Crystal; Space group; System; Method; Result
C14H20N2O3Pt; P-1; -; ML-r2SCAN+rVV10; m*_DOS (electrons) 7 m0
MoIrAs; I4_1md; -; ML-r2SCAN meta-GGA; hyperbolic window width 0.00 eV
Tl2ScCeTe4; P2/m; -; ML-r2SCAN meta-GGA; energy by which FM order is favored over the best competing order -4 meV per magnetic atom
Sc2Mg2Ga3; Cmcm; -; ML-r2SCAN meta-GGA; root-mean-square Fermi velocity 4.2 ×10⁵ m/s
Na3P3O6N3H3·H2O; C2; -; ML-r2SCAN + SOC; spin splitting of the conduction band 0 meV
YPd2Au; P4/mmm; -; ML-r2SCAN+rVV10; net magnetic moment μ 0.00 μB per atom
Sr2CoTeO6; P-1; -; ML-r2SCAN+U and HSE06; elastic tensor component C66 34 GPa
In2VO5; Pna2_1; at a temperature of 300 K; ML-r2SCAN+U; median τph (heat carriers) 13 ps